A fitted model's guesses for possibly hypothetical materials (not calculations).

We ran ML-r2SCAN on Sc4GaB4 in P-4m2 and found that its modulus of elasticity in shear is 96 GPa.
We ran ML-HSE06 + SOC on In0.8125Al0.125Ga0.0625As/In0.6875Al0.125Ga0.1875As on a (001) AlSb substrate (remark: this method failed a lab check) and found that its valence band offset (In0.8125Al0.125Ga0.0625As relative to In0.6875Al0.125Ga0.1875As) is -0.04 eV.
We ran ML-r2SCAN on the (10-1) facet of Sr4Co2Sn8RuRh7 in P-1 and found that its OOH adsorption energy (r2SCAN) is 2.22 eV.
We ran ML-r2SCAN on GaHf on amorphous ZrO2 with 4.5 O/nm² between them (remark: a learned potential made the glass; this method failed a lab check) and found that its effective work function (EWF) is 3.74 eV.